Learned estimates of DFT results for known or invented materials

With ML-r²SCAN, we obtain for Ba2 Cu1 Ir1 O6 (I4/m) an estimated band gap Eg of 0.36 eV.
Calculations on non-crystalline Si0.49Y0.42Al0.09O0.97N0.52 with ML-r2SCAN+rVV10 (remark: a learned potential made the glass) yield an energy of formation ΔEf of -2.69 eV atom⁻¹.
With ML-HSE06, we obtain for Sr2LaCu2NbO8 (I4/mcm) a high-frequency dielectric constant of 4.77.
Calculations on the junction between BaSnO3 and LaGaO3, (001) orientation, at the in-plane lattice constant of AgNbO3 with an ML model of a dielectric-dependent hybrid with spin–orbit coupling (remark: this method failed a lab check) yield a valence band lineup (BaSnO3 measured from LaGaO3) of -0.60 eV.
With ML-DD-RSH-CAM, we obtain for Be_P in Be1 P1 Rb1 (P63/mmc) (remark: further charges may be stable) a donor level (+/0) above Ev of 0.64 eV.
With ML-r²SCAN, we obtain for the (10-10) facet of Fe1 Nd1 O3 (P63/mmc) a meta-GGA (r2SCAN) adsorption energy for *H of -0.66 eV.
Calculations on Al1 Au4 Ca2 Ga3 (P-4m2) with ML-r²SCAN yield a plasma energy of 5.48 eV.
With ML-HSE06 with spin–orbit coupling, we obtain for the junction between CdS1−xTex (x = 0.4375) and InxAl1−xAs (x = 0.0625), (001) orientation, at the in-plane lattice constant of GaAs (remark: this method failed a lab check) a conduction band lineup (In0.0625Al0.9375As measured from CdS0.5625Te0.4375) of 0.66 eV.
With ML-DD-RSH-CAM, we obtain for F vacancy in YGa7(BF4)8 (I-42m) (remark: further charges may be stable) an acceptor ionization energy (0/−) of 3.15 eV.
Calculations on La1 O6 Sr2 Ta1 (Pc) with ML-r2SCANh yield a static εr of 26.9.
With ML-r²SCAN, we obtain for Ba1 O12 W4 (Im-3m) (remark: without LO-TO splitting) a highest optical phonon frequency at Γ of 824 cm⁻¹.
Calculations on the (010) facet of Al2 Be3 Hf8 Re3 Ru4 (Pmn21) with ML-r²SCAN yield a meta-GGA (r2SCAN) adsorption energy for *H of -1.05 eV.
With ML-r2SCAN+rVV10, we obtain for CuVS2 (P63/mmc) a shear modulus G of 40.6 GPa.
Calculations on the (211) facet of L21 Co2MnAl with ML-r2SCAN+rVV10 yield an electron work function of 4.32 eV.
With ML-r²SCAN, we obtain for the a-SiO2/a-HfO2 interface with Ta–Lu oxide interlayer (cation ratio 50:50, total cation dose 10.9×10¹⁴ cm⁻²) (remark: a learned potential made the glass; this method failed a lab check; the HfO2 is largely crystalline) a Vth shift of -0.075 V.
Calculations on Sr7CdZr12O32 (Cm) with ML-HSE06 yield an estimated band gap Eg of 5.25 eV.
With ML-r²SCAN, we obtain for P6 Pd21 Sc2 (Fm-3m) an estimated band gap Eg of 0.00 eV.
With ML-r²SCAN, we obtain for YAu12 (I4/mmm) (remark: without LO-TO splitting) a highest optical phonon frequency at Γ of 198 cm⁻¹.
Calculations on NbS2/ML SnSe2 with ML-r2SCAN+rVV10 with HSE06 band edges (remark: this method failed a lab check) yield a φBn of 0.98 eV.
With ML-r2SCAN+rVV10 with HSE06 band edges, we obtain for rhombohedral Ba2NF(10-14)/rhombohedral MnTiO3(0001) a valence band lineup (Ba2NF measured from MnTiO3) of 1.61 eV.
With ML-r2SCAN with HSE06 band edges, we obtain for Li_Be in Be1 Cd3 S4 (P-43m) (Δμ at the growth limit of lowest defect ΔHf) (remark: further charges may be stable) an E_form (EF at midgap) of 0.09 eV.
Calculations on the junction between GaAs1−xSbx (x = 0.4375) and GaP, (001) orientation, at the in-plane lattice constant of AlAs0.25P0.75 with ML-HSE06 with spin–orbit coupling (remark: this method failed a lab check) yield a valence band lineup (GaAs0.5625Sb0.4375 measured from GaP) of 1.16 eV.
With ML-RPBE, we obtain for the (10-11) facet of In3 Li1 Ni1 Sn1 (R3m) a ΔE_ads(OH) at the RPBE level of -0.53 eV.
With an ML model of the study of adsorption in HSE06+D4 (starting from r2SCAN's structures), we obtain for the (112) surface of Ta4WGeBe2 (I4/mcm) an energy change on nitrogen adsorption using the HSE06 hybrid functional with Grimme's D4 dispersion of -2.88 eV.